Surrogate-model predictions

## zinc-blende SiGe [F-43m, #216], C substitutional on Si complexed with a La substitutional on Si, ordered alloy structure
estimated HSE results
binding energy (positive if they attract) (C_Si(0) + La_Si(-1) → C_Si–La_Si(-1)): 0.53 eV

## cubic Sc2O3 [Ia-3, #206], Ba substitutional on Sc complexed with interstitial Cl
ML-predicted HSE results
binding energy (positive if they attract) (Ba_Sc(0) + Cl_i(+1) → Ba_Sc–Cl_i(+1)): 0.65 eV

## CuAu-I ordered InGaAs2, Nb substitutional on In complexed with interstitial C, ordered alloy structure
surrogate HSE results
binding energy (positive if they attract) (Nb_In(0) + C_i(0) → Nb_In–C_i(0)): 0.73 eV

## Ge, N at a substitutional site complexed with interstitial vanadium
ML-estimated HSE results
binding energy (positive if they attract) (between neutral defects): 2.12 eV

## HfZrO4 [Pc, #7], Na substitutional on Hf complexed with interstitial Na, ordered alloy structure
ML-HSE results
binding energy (positive if they attract) (Na_Hf(+1) + Na_i(+1) → Na_Hf–Na_i(+2)): 0.33 eV

## zinc-blende BAs, Li substitutional on B complexed with the As self-interstitial
ML-HSE results
binding energy (positive if they attract) (Li_B(-1) + As_i(+1) → Li_B–As_i(0)): 1.64 eV

## Si, As at a substitutional site complexed with interstitial Li
ML-estimated HSE results
binding energy (positive if they attract) (As_Si(+1) + Li_i(+1) + 2 e⁻ → As_Si–Li_i(0)): 0.04 eV

## beta-Si3N4 [P63/m, #176], Te substitutional on N complexed with interstitial K
ML-estimated HSE results
binding energy (positive if they attract) (Fermi level at the valence band's top): -0.6 eV

## hexagonal BN, C substitutional on N complexed with interstitial Cu
ML-estimated HSE results
binding energy (positive if they attract) (Fermi level at the valence band's top): 0.8 eV

## ZnO, B substitutional on Zn complexed with a Cl substitutional on O
estimated HSE results
binding energy (positive if they attract) (B_Zn(+1) + Cl_O(+1) → B_Zn–Cl_O(+2)): -0.3 eV

## GaN, C substitutional on N complexed with an I substitutional on N
ML-estimated HSE results
binding energy (positive if they attract) (C_N(-1) + I_N(+2) → C_N–I_N(+1)): 1.06 eV

## ferroelectric orthorhombic HfO2, Be substitutional on Hf complexed with a C substitutional on O
ML-estimated HSE results
binding energy (positive if they attract) (between neutral defects): 6.04 eV

## sinoite (Si2N2O), As substitutional on O complexed with a Ge substitutional on Si
ML-estimated HSE results
binding energy (positive if they attract) (between neutral defects): 0.53 eV

## C [Fd-3m], vanadium (V, which isn't a vacancy) on C's site next to interstitial Mn
ML-estimated HSE results
binding energy (positive if they attract) (vanadium_C(-1) + Mn_i(+1) → vanadium_C–Mn_i(0)): 3.23 eV

## InP, Y substitutional on In complexed with interstitial Cu
ML-predicted HSE results
binding energy (positive if they attract) (Fermi level at mid-gap): 0.11 eV

## β-Ga2O3, Ta substitutional on Ga complexed with the Ga self-interstitial
estimated HSE results
binding energy (positive if they attract) (Fermi level at the conduction band's bottom): 0.69 eV

## m-ZrO2, Ge substitutional on Zr complexed with a Sb substitutional on Zr
ML-predicted HSE results
binding energy (positive if they attract) (Ge_Zr(0) + Sb_Zr(+1) → Ge_Zr–Sb_Zr(+1)): 0.27 eV

## rutile TiO2 [P42/mnm, #136], Ti monovacancy complexed with the O self-interstitial
estimated HSE results
binding energy (positive if they attract) (between neutral defects): 1.07 eV

## 2H-MoS2, Si substitutional on Mo complexed with the S self-interstitial
estimated HSE results
binding energy (positive if they attract) (Si_Mo(-2) + S_i(0) → Si_Mo–S_i(-2)): 1.04 eV

## α-quartz GeO2 [P3121, #152], Ga substitutional on Ge complexed with a Zr substitutional on Ge
estimated HSE results
binding energy (positive if they attract) (Ga_Ge(+1) + Zr_Ge(0) → Ga_Ge–Zr_Ge(+1)): 0.45 eV

## 2H-WSe2 [P63/mmc, #194], Sc substitutional on W complexed with a Ti substitutional on W
estimated HSE results
binding energy (positive if they attract) (between neutral defects): 0.63 eV

## α-Al2O3 [R-3c, #167], C substitutional on Al complexed with a Ga substitutional on O
ML-predicted HSE results
binding energy (positive if they attract) (C_Al(+1) + Ga_O(+1) → C_Al–Ga_O(+2)): 3.28 eV

## α-quartz SiO2 [P3221], C on Si's site next to Zn on Si's site
ML-estimated HSE results
binding energy (positive if they attract) (between neutral defects): 1.32 eV

## GaP, In substitutional on Ga complexed with interstitial H
ML-predicted HSE results
binding energy (positive if they attract) (In_Ga(0) + H_i(+1) → In_Ga–H_i(+1)): 0.09 eV